These notes report only estimates from a machine-learned model of what the named methods would give, not calculations or measurements. Some random noise has been added.

We report the ML-estimated HSE pairing energy for neutral pair from neutral constituents (positive means attraction) for Bi on Sn's site next to interstitial W in rutile SnO2 (P42/mnm) as 1.2 eV.
For the binding energy of the complex (neutral pair from neutral constituents, energy cost of separating the pair) for the vacancy-W pair (V(N)–W(i)) in sinoite (Si2N2O), the ML-estimated HSE value is 5.07 eV.
Checked the ML-estimated HSE pair dissociation energy (energy needed to split the neutral pair into isolated neutral defects) for single-layer MoTe2 containing a single P atom replacing Te and the F_Mo substitutional defect as nearest neighbours and got 2.4 eV.
For a Li_{Zn}-Ru_{i} pair in ZnSe, we find the ML-estimated HSE Eb (positive means attraction) for neutral defects to be about 2.66 eV.
ML-estimated HSE puts the pairing energy for neutral defects (positive if bound) for H on O's site next to interstitial Ru in bixbyite In2O3 (Ia-3) at 1.3 eV.
For reference, the ML-estimated HSE neutral-state binding energy for the 1NN complex of one Ni atom adsorbed on the sheet with a single Ta adatom in single-layer MoS2 is about 1.87 eV.
ML-estimated HSE | Zn substituting for Te and a single Fe adatom on neighbouring sites in single-layer MoTe2 | pair binding energy (energy of the isolated neutral defects minus that of the neutral pair) | 1.27 eV
Entry for interstitial Cr neighboring W on the Sr site in tetragonal strontium titanium trioxide: ML-estimated HSE binding energy (> 0 is attractive) for neutral pair from neutral constituents = 4.10 eV.
Using ML-estimated HSE, we find that the pairing energy (> 0 is attractive) for neutral defects for a vacancy of O next to Re on Sn's site in alpha-SnO (P4/nmm) is 1.29 eV.
The predicted association energy (energy released on pairing) for neutral pair from neutral constituents for Zr on Si's site next to interstitial Mo in 4H-SiC (P63mc), using ML-estimated HSE, is 1.1 eV.
For the binding energy (positive if they attract) (between neutral defects) of Br on As's site next to interstitial Ti in cubic BAs (F-43m), ML-estimated HSE yields 1.2 eV.
The pairing energy (neutral pair from neutral constituents, > 0 is attractive) obtained with ML-estimated HSE for a complex of interstitial Co and interstitial N in rutile TiO<sub>2</sub> is 3.28 eV.
Entry for a v_O-H_i pair in sinoite (Si2N2O): ML-estimated HSE pair binding energy for neutral defects (energy cost of separating the pair) = about 3.41 eV.
In the ML-estimated HSE description of the (Zr_i–P_C) defect complex in cubic diamond (carbon), the pairing energy (neutral defects, positive means attraction) is 2.3 eV.
With ML-estimated HSE, the association energy (neutral defects, energy cost of separating the pair) for Bi on Ga's site next to Ni on In's site in CuAu-I ordered InGaAs2 (P-4m2, an ordered alloy) is 0.8 eV.
